## Pd2PrP2 (I4/mmm)
ML-r²SCAN results
λ × ρ0: 18.1 ×10⁻¹⁶ Ω m²

## ordered Ba2.25Ca0.75B2O6 (Pnnm)
ML-r2SCAN + spin-orbit coupling results
valence-band spin-splitting coefficient α: 0.0000 eV Å

## Rb3Ru2Br9 (P63/mmc)
ML-r2SCAN+rVV10 results
in-plane (ab) hole effective mass: 4.1 m_e

## UCuSr2O6 (P222)
ML-r²SCAN results
vib. free energy (1000 K): -288 meV/atom

## ZnInAu2Te4 (I-4)
ML-r2SCAN+rVV10 results
crystal binding energy relative to isolated atoms: 2.95 eV atom⁻¹

## Mg3MnB4 (Pmm2)
ML-r²SCAN results
largest principal plasma frequency: 4.49 eV

## In3Rh2PtY3 (P-62m)
ML-r²SCAN results
universal elastic anisotropy index: 0.83

## Pd2CaGe2 (I4/mmm), V_Ge× defect, under germanium-rich conditions
ML-r²SCAN results
ΔM_tot: 0.00 Bohr magnetons

## MnIr2O5 (Pm)
ML-r²SCAN results
crystal binding energy relative to isolated atoms: 5.20 eV atom⁻¹

## FeGe7 (Cmmm)
ML-r²SCAN results
average sound velocity: 3.43 km s⁻¹

## MoPdTeO6 (C2/c), T = 300 K
ML-r²SCAN results
isochoric heat capacity Cv: 2.42 MJ/(m³ K)

## CoLaTe2 (Pmna)
ML-r2SCAN+rVV10 results
C11: 93 GPa

## Zn2PdInSr (P4/nmm)
ML-r²SCAN results
optical absorption per unit volume of a small spherical particle in water between 700 and 1350 nm: 3.79 μm²/μm³

## Zn2Lu3Li3Cs6As10 (Cm)
ML-r2SCAN+rVV10 results
c-axis hole effective mass: 1.37 m_e

## CdHF13As2 (P2_1/c), Cu_Cd defect, Δμ at the growth limit of lowest defect ΔHf
ML-r2SCAN with HSE06 band edges results
remark: further charges may be stable
formation energy in the -1 charge state with the Fermi level at the valence band maximum: 5.03 eV

## AlZnY3S7 (P6_3)
ML-r²SCAN results
total integrated IR intensity: 6272 km/mol